# Learned estimates of DFT results for possibly hypothetical materials (not calculations)

Within ML-r²SCAN+rVV10 with HSE06 band edges, a rhombohedral RbSmO2(10-14)/tetragonal NiF2(110) junction, coincidence cell 2 (remark: 4f levels left out) is found to have a VBO (RbSmO2 − NiF2) of 2.23 eV.
C on O's site in BaAl2(P2O7)2 (P-1) was studied in ML-DFT-HSE06 (remark: further charges may be stable), where its (+1/0) defect level above the top of the valence band equals 3.65 eV.
Within ML-r²SCAN+rVV10 with HSE06 band edges, the ML antimonene/Cr(110) interface (remark: this method failed a lab check) is found to have a Schottky barrier height for electrons of 0.82 eV.
Within an ML model of a dielectric-dependent hybrid + spin-orbit coupling, PbTiO3/PbSnO3 on Ba0.5Pb0.5TiO3(001) (remark: this method failed a lab check) is found to have a VBO (PbTiO3 − PbSnO3) of 0.57 eV.
the a-HfO2–AlSr interface was studied in ML-DFT-r2SCAN (remark: a learned potential made the glass), where its rigid work of separation equals 2.21 J m⁻².
orthorhombic NaSb2S2 (Immm) was studied in ML-r²SCAN+rVV10, where its incompressibility equals 34.8 GPa.
Nd on Ca's site in Ca2SiO4 (P21/c) was studied in ML-DFT-HSE06 (remark: further charges may be stable; 4f levels left out), where its (+1/0) defect level above the top of the valence band equals 5.92 eV.
the junction between BaHfxGe1−xO3 (x = 0.5) and CaZrxTi1−xO3 (x = 0.5) on GdScO3(001) was studied in an ML model of a dielectric-dependent hybrid + spin-orbit coupling (remark: this method failed a lab check), where its CBO (CaZr0.5Ti0.5O3 − BaHf0.5Ge0.5O3) equals -1.56 eV.
Within ML-DFT-r2SCAN, the lutetium–gadolinium anti-site defect pair in triclinic Gd8Lu7CrO24 (P-1) (charge: 0) is found to have a total energy change on exchanging the positions of two nearby atoms of 0.04 eV.
amorphous aluminum-antimony-tellurium-sulfur (44 at.% Al, 9 at.% Sb, 36 at.% Te and 11 at.% S) was studied in ML-r²SCAN+rVV10 (remark: a learned potential made the glass), where its ΔEf equals -0.44 eV atom⁻¹.
Within ML-DFT-r2SCAN, orthorhombic Ti10RhCS8 (C222) is found to have an incompressibility of 141 GPa.
Within ML-DFT-HSE06, the (011) surface of BeAsP (I212121) (from the bulk band edges) is found to have an ionization potential of 5.19 eV.
Within ML-r²SCAN+rVV10, the ML SnSe2/Cu(111) interface is found to have an unrelaxed W_sep of 1.80 J m⁻².
the monoclinic AgPd4O8(001) surface (C2/m) was studied in ML-DFT-r2SCAN, where its surface energy γ equals 0.48 J m⁻².
Within ML-r²SCAN with HSE06 band edges, Cl on O's site in SrLa2O4 (Fd-3m) (in the growth that favours it most) (remark: further charges may be stable) is found to have a formation energy with the Fermi level at midgap of -0.58 eV.
Within ML-r²SCAN+rVV10 with HSE06 band edges, a cubic Cu2O(110)/tetragonal CdZnTe2(100) [zincblende (110)] junction is found to have a VBO (Cu2O − CdZnTe2) of -0.07 eV.
Pnnm PtO2(010) on Pm-3m SrTiO3(110) was studied in ML-r²SCAN+rVV10 with HSE06 band edges, where its VBO (PtO2 − SrTiO3) equals 1.00 eV.
Within ML-DFT-r2SCAN, Ga-doped Cu at 700 K is found to have a grain-boundary segregation free energy ΔG_seg of -0.22 eV.
NaSc2FeSe6 (P21/c) was studied in ML-PBEsol+U, where its clamped-ion dielectric permittivity ε(∞) equals 14.9.
amorphous Ga61Si39 oxide was studied in ML-DFT-r2SCAN (remark: a learned potential made the glass), where its static dielectric constant equals 7.6.
hexagonal Y2CoAl3 (P63/mmc) was studied in ML-DFT-r2SCAN, where its estimated band gap equals 0.00 eV.
tetragonal TlCd4Ir15O7 (P-4m2) was studied in ML-DFT-r2SCAN, where its electrical resistivity at 300 K equals 26.7 micro-ohm cm.
Within ML-DFT-HSE06, monoclinic La3BN4 (Cm) (remark: without LO-TO splitting) is found to have a highest-frequency Γ mode without LO–TO splitting of 977 cm^-1.
Within ML-DFT-r2SCAN, the (10-1) face of triclinic SiO2 (silica) (P1) (from the bulk band edges) is found to have an ionization potential of 9.51 eV.
Within ML-r²SCAN+rVV10, the cubic LaPb3(110)/cubic HoTl(110) interface (remark: this method failed a lab check) is found to have a work of separation per unit area of 1.57 J m⁻².
Within ML-r²SCAN+rVV10, bilayer VOBr2 (remark: this method failed a lab check) is found to have a separation energy per unit area of 0.235 J m⁻².
the tetragonal MoPd12Zn3(110) surface (P4/mmm) was studied in ML-DFT-PBEsol, where its surface energy γ equals 1.84 J m⁻².
the tetragonal Ga2MoPd(001) surface (P4/mmm) was studied in ML-DFT-r2SCAN, where its energy of fluorine adsorption with the regularized-restored SCAN (r²SCAN) functional equals -0.88 eV.
GaN(0001) contacted by BeAu was studied in ML-r²SCAN with HSE06 band edges (remark: this method failed a lab check), where its Schottky barrier height for electrons equals 0.65 eV.
monolayer BiOBr on In(001) was studied in ML-r²SCAN+rVV10 with HSE06 band edges (remark: this method failed a lab check), where its Schottky barrier height for electrons equals -0.38 eV.
tetragonal NaCuInBi (P4/nmm) was studied in ML-DFT-HSE06, where its estimated band gap equals 0.00 eV.
Al on the Zr site (Al_Zr) in monoclinic ZrS2 (zirconium disulfide) (P21/c) was studied in ML-r²SCAN with HSE06 band edges (remark: further charges may be stable), where its (0/-1) defect level above the top of the valence band equals 0.30 eV.